{"compound": "F11 Ga3 Mo1 Na3 O3", "space_group": "R-3", "method": "ML-HSE06", "electronic permittivity": 2.41}
{"compound": "HgSn3GeTe2Se3", "space_group": "P3m1", "method": "ML-r²SCANh", "electronic permittivity": 18.4}
{"compound": "Ga2 O4 Sr1", "space_group": "Pnma", "method": "ML-HSE06", "electronic permittivity": 3.84}
{"compound": "SrMnNb(PO4)3", "space_group": "Cc", "method": "ML-HSE06", "electronic permittivity": 2.98}
{"compound": "ordered Sn0.5Ge0.5S", "space_group": "P213", "method": "ML-r²SCANh", "electronic permittivity": 8.8}
{"compound": "Ca3IrO6", "space_group": "R-3", "method": "ML-HSE06", "electronic permittivity": 4.33}
{"compound": "Bi1 Np1 O6 Sr1", "space_group": "P21/c", "method": "ML-r2SCAN", "electronic permittivity by r2SCAN": 4.93}
{"compound": "YSb3O6", "space_group": "P42/nmc", "method": "ML-r²SCANh", "electronic permittivity": 4.44}
{"compound": "CaLa2HfO6", "space_group": "R3c", "method": "ML-r2SCAN", "electronic permittivity by r2SCAN": 4.27}
{"compound": "K1 Nd1 Se2", "space_group": "R-3m", "method": "ML-HSE06", "electronic permittivity": 5.00}
{"compound": "Ge1 O4 Sr2", "space_group": "P21/c", "method": "ML-r2SCAN", "electronic permittivity by r2SCAN": 3.22}
{"compound": "Ca3Ag4I10", "space_group": "C2/m", "method": "ML-r2SCAN", "electronic permittivity by r2SCAN": 4.05}
{"compound": "La3 Nb1 O7", "space_group": "P-1", "method": "ML-r2SCAN", "electronic permittivity": 4.64}
{"compound": "B1 Li1 O3 Sr1", "space_group": "C2/m", "method": "ML-r2SCAN", "electronic permittivity by r2SCAN": 2.89}
{"compound": "Ge1 H2 O4 Sr1", "space_group": "I-42d", "method": "ML-r2SCAN", "electronic permittivity": 2.83}
{"compound": "Ir1 Pb3 S6 Sb3 Se12 Sr6", "space_group": "P-3m1", "method": "ML-r2SCAN", "electronic permittivity by r2SCAN": 10.1}